# Output of a DFT surrogate for possibly hypothetical materials (not calculations)

## C48H26S2 [C2]
ML-HSE06 hybrid DFT results
estimated minimum vertical gap between the valence and conduction bands: 2.26 eV

## Cs₂InGaSe₄ [I-42m]
ML-HSE06 hybrid DFT results
estimated minimum vertical gap between the valence and conduction bands: 3.05 eV

## Na2GaIO6 [R3]
ML-HSE06 hybrid DFT results
estimated minimum vertical gap between the valence and conduction bands: 4.37 eV

## SrZn₃Se₄ [P-43m]
ML-HSE06 hybrid DFT results
estimated minimum vertical gap between the valence and conduction bands: 2.25 eV

## Ge12H14Y2O2S2 [P-1]
ML-r2SCAN+rVV10 results
estimated minimum vertical gap between the valence and conduction bands: 1.66 eV

## SrLaFePtO₆ [Pc]
ML-r2SCAN+U results
estimated minimum vertical gap between the valence and conduction bands: 1.62 eV

## Li₃Te₆PS₁₉ [Pmn2₁]
ML-HSE06 hybrid DFT results
estimated minimum vertical gap between the valence and conduction bands: 1.99 eV

## Sr₂GeO₄ [I222]
ML-HSEsol results
estimated minimum vertical gap between the valence and conduction bands: 5.40 eV

## Al(CH₃)₅(BH₄)₃ [P6₃]
ML-r2SCAN+rVV10 results
estimated minimum vertical gap between the valence and conduction bands: 6.71 eV

## Cd₂HfSnO₆ [P2₁/c]
ML-HSE06 hybrid DFT results
estimated minimum vertical gap between the valence and conduction bands: 3.89 eV

## C₂₂H₂₄Mn₂O₆ [P-1]
ML-HSE06 hybrid DFT results
estimated minimum vertical gap between the valence and conduction bands: 4.27 eV

## Na₄O(O₂) [P6₃mc]
ML-r2SCAN meta-GGA results
estimated minimum vertical gap between the valence and conduction bands: 2.08 eV

## CaMgTeO₆ [P312]
ML-r2SCAN+U results
estimated minimum vertical gap between the valence and conduction bands: 3.17 eV

## Nb₂AsSe₁₀ [P2₁2₁2]
ML-r2SCAN+rVV10 results
estimated minimum vertical gap between the valence and conduction bands: 0.71 eV

## CdMgRh₂O₅ [P2/m]
ML-r2SCAN meta-GGA results
estimated minimum vertical gap between the valence and conduction bands: 1.20 eV

## Rb₂NaAlH₆ [Fm-3m]
ML-r2SCAN meta-GGA results
estimated minimum vertical gap between the valence and conduction bands: 3.36 eV

## CaCoSnO₄ [Imma]
ML-r2SCAN+U results
estimated minimum vertical gap between the valence and conduction bands: 2.06 eV

## NaB₁₅ [I2₁2₁2₁]
ML-r2SCAN meta-GGA results
estimated minimum vertical gap between the valence and conduction bands: 1.65 eV

## SrTm₂O₄ [Cmcm]
ML-HSE06 hybrid DFT results
remark: 4f levels left out
estimated minimum vertical gap between the valence and conduction bands: 4.87 eV

## SrYCuS3 [Pnma]
ML-HSE06 hybrid DFT results
estimated minimum vertical gap between the valence and conduction bands: 2.19 eV

## SrTe2 [Pa-3]
ML-r2SCAN+rVV10 results
estimated minimum vertical gap between the valence and conduction bands: 1.93 eV

## Sr₃As₂ [Ia-3]
ML-r2SCAN+rVV10 results
estimated minimum vertical gap between the valence and conduction bands: 1.45 eV

## GeSiTe₃ [P2₁/c]
ML-HSE06 hybrid DFT results
estimated minimum vertical gap between the valence and conduction bands: 1.55 eV

## Ag₁₀Si₄O₁₃ [P-1]
ML-HSE06 hybrid DFT results
estimated minimum vertical gap between the valence and conduction bands: 1.66 eV